Estimates, from a fitted model

For each compound: ML-estimated C33 [GPa]; ML-estimated shear modulus [GPa]
VSi1.7C0.3 | 433 150
Zr0.68Ti0.32O2 | 312 90
Co2O3 | 372 110
HoCoB2Ni2 | 328 100
TiLuO4 | 334 90
RbKSO4 | 56 15
Mn0.882Co0.098Mg0.01Ca0.01CO3 | 133 46
HfCa2Se4 [I4/mmm, no. 139] | 97 25